Learned estimates of DFT results for materials that may not exist (not first-principles results).

formula; space group; case; theory; remark; result
monoclinic SrBe(BF₄)F₃; P2₁; -; ML-DFT-r2SCAN; -; predicted band gap 7.71 eV
orthorhombic CaFe₄Si; Cmmm; -; ML-DFT-r2SCAN; -; bulk elastic modulus 108 GPa
orthorhombic SrCeF₆; Cmme; (110)-oriented surface, from the bulk band edges; ML-DFT-HSE06; -; VBM depth below vacuum 10.10 eV
GaSb/Al0.5Ga0.5As0.0625Sb0.9375 on In0.125Ga0.875Sb(001); -; -; ML-HSE06 + SOC; this method failed a lab check; conduction band offset (Al₀.₅Ga₀.₅As₀.₀₆₂₅Sb₀.₉₃₇₅ relative to GaSb) 0.38 eV
amorphous As58Ga37Te5; -; -; ML-r²SCAN+D3; a learned potential made the glass; formation energy -0.31 eV/atom
orthorhombic Rb₃AgF₄; Pmn2₁; -; ML-DFT-r2SCAN; -; effective hole mass 6.3 m_0
a-(PbO)₀.₇₄₂(Bi₂O₃)₀.₂₅₈; -; -; ML-r²SCAN+rVV10; a learned potential made the glass; Young's modulus (Y) 30.3 GPa
junction between Ga₀.₃₁₂₅In₀.₆₈₇₅As and InP₀.₅₆₂₅As₀.₄₃₇₅, strained to GaSb (001); -; -; ML-HSE06 + SOC; this method failed a lab check; valence band offset (In₀.₆₈₇₅Ga₀.₃₁₂₅As relative to InAs₀.₄₃₇₅P₀.₅₆₂₅) 0.23 eV